These calculated values have been blurred a little, so none is exact.

Modelling nitrogen substituting for phosphorus neighboring tellurium substituting for phosphorus in GaP (remark: the host may rearrange around N_P–Te_P(-1)) with approximate DFT-HSE06, one finds that the metastable charge-state transition level (0/−1) under the CBM is about 0.0 eV.
Approximate DFT-HSE06 metastable charge-state transition level (−1/−2) under the CBM for gallium substituting for silicon neighboring the hydrogen interstitial in α-quartz SiO<sub>2</sub>: about 2.13 eV.
With the approximate DFT-HSE06 functional, the metastable donor ionization energy (+1/0) for S on O's site next to Ti on Hf's site in monoclinic HfO2 (P21/c) works out to 4.44 eV.
Here the metastable charge-state transition level (+2/+1) under the CBM for As on Si's site next to F on O's site in alpha-quartz SiO2 (P3221) is given by approximate DFT-HSE06 as about 6.1 eV.
Next is fluorine substituting for oxygen neighboring lanthanum substituting for aluminum in corundum (Al<sub>2</sub>O<sub>3</sub>), where approximate DFT-HSE06 puts the metastable charge-state transition level (0/−1) under the CBM at about 1.07 eV.
System: chlorine substituting for sulfur neighboring the hydrogen interstitial in 2H-MoS<sub>2</sub> (#194); functional: approximate DFT-HSE06; metastable charge-state transition level (+2/+1) under the CBM: 0.77 eV.
In approximate DFT-HSE06, the metastable charge-state transition level (−6/−7) under the CBM associated with scandium substituting for hafnium neighboring tantalum substituting for hafnium in HfO<sub>2</sub> (#29) (remark: some electrons of Sc_Hf–Ta_Hf(-6) may be the host's own; Sc_Hf–Ta_Hf(-6) may not be converged) is 0.55 eV.
Density functional theory with approximate DFT-HSE06 puts the metastable charge-state transition level (+7/+6) under the CBM for carbon substituting for oxygen neighboring an oxygen-site vacancy in o-HfO<sub>2</sub> (#29) (remark: the host may rearrange around C_O–v_O(+6); C_O–v_O(+6) may not be converged) at about 4.7 eV.
Question: For Si on In's site next to a vacancy of In in bixbyite In2O3 (Ia-3), what is the metastable charge-state transition level (0/−1) under the CBM in approximate DFT-HSE06? Answer: 0.3 eV.
The short answer is that the approximate DFT-HSE06 metastable charge-state transition level (−2/−3) under the CBM for fluorine substituting for oxygen neighboring a silicon-on-hafnium antisite in HfSiO<sub>4</sub> (#141) is 0.78 eV.
Property: metastable charge-state transition level (+2/+1) under the CBM; system: tellurium substituting for arsenic neighboring the hydrogen interstitial in AlAs (remark: Te_As–H_i(+2) is lower with its parts further apart); approximate DFT-HSE06 value: about 1.1 eV.
Evaluating the metastable charge-state transition level (+2/+1) under the CBM for aluminum on a lattice site neighboring interstitial carbon in cubic diamond (C) (remark: Al_C–C_i(+2) has rearranged away from the named sites) with approximate DFT-HSE06 gives about 3.5 eV.
We report the approximate DFT-HSE06 metastable donor ionization energy (+1/0) for Ba on Hf's site next to F on O's site in monoclinic HfO2 (P21/c) (remark: the host may rearrange around Ba_Hf–F_O(+1)) as 4.63 eV.
For Ga on Hf's site next to Sc on Hf's site in HfZrO4 (Pc, an ordered alloy) (remark: the host may rearrange around Ga_Hf–Sc_Hf(0)), the approximate DFT-HSE06 metastable charge-state transition level (0/−1) under the CBM is 4.4 eV.
Modelling strontium substituting for lanthanum neighboring a lanthanum-site vacancy in hexagonal La<sub>2</sub>O<sub>3</sub> (#164) (remark: the host may rearrange around Sr_La–v_La(-2)) with approximate DFT-HSE06, one finds that the metastable charge-state transition level (−2/−3) under the CBM is 2.98 eV.
The value we adopt for the approximate DFT-HSE06 metastable charge-state transition level (−2/−3) under the CBM of Lu on Hf's site next to Mg on Hf's site in monoclinic HfO2 (P21/c) is about 4.43 eV.
Approximate DFT-HSE06 puts the metastable donor ionization energy (+1/0) for oxygen substituting for phosphorus neighboring silicon substituting for indium in InP at about 0.39 eV.
